Properties predicted by machine learning for known or invented materials

[ML-r²SCAN+rVV10] cubic Cs2OsBr6 (space group Fm-3m, #225): m_h* = 4.4 mₑ
[ML-r²SCAN] AgPdGaF6 (space group P-31c): m_h* = 6.9 mₑ
[ML-r²SCAN+U] tetragonal MgMnV4Ni2O14 (space group P-42m, #111): m_h* = 13.1 mₑ
[ML-r²SCAN, averaged at 300 K, over all directions] Li12Hf3Sc12PtO32 (space group P-1): avg. m_h* = 5.6 mₑ
[ML-r²SCAN+rVV10] VZn3NiSe3O9 (space group Ibca): m_h* = 10.1 mₑ
[ML-r²SCAN+rVV10] tetragonal MgGa2Se4 (space group I-42m, #121): m_h* = 0.91 mₑ
[ML-r²SCAN] monoclinic AgNbO3 (space group P2_1/c, #14): m_h* = 4.6 mₑ
[ML-r²SCAN+rVV10] AgBiMgCl6 (space group Pmn21): m_h* = 3.6 mₑ
[ML-r²SCAN+rVV10] monoclinic Sb2Br5Cl (space group P2/m, #10): m_h* = 1.87 mₑ
[ML-r²SCAN+rVV10] orthorhombic TaAsPCl13 (space group Aea2, #41): m_h* = 7.8 mₑ
[ML-r²SCAN] tetragonal Cu3TaTe4 (space group I-42m, #121): m_h* = 0.59 mₑ
[ML-r²SCAN] orthorhombic Rb2Al2Cd5S9 (space group Cmme, #67): m_h* = 2.18 mₑ
[ML-r²SCAN+rVV10] rhombohedral NaGdTe2 (space group R-3m, #166): m_h* = 0.64 mₑ
[ML-r²SCAN+U] CoFe3Sb2(AsO4)6 (space group I-42m): m_h* = 12.1 mₑ
[ML-r²SCAN+rVV10] Ag2InBSe4 (space group P1): m_h* = 0.83 mₑ
[ML-r²SCAN] tetragonal CsRbBa2S2F2 (space group P4/nmm, #129): m_h* = 2.35 mₑ